Estimates, from a fitted model

ML-estimated energy gap [eV]:
Ba3Pd2Se3F3: 1.4
Y2H4O3: 4.5
BiI2.97Br0.03: 1.8
PbTe0.2Se0.8: 0.19
AgH3(SeO3)2: 4.0
K2HfTeO6: 3.7
CeZn3Sb3: 0.14
Rb1.13Dy2Ag2.87Se5: 1.8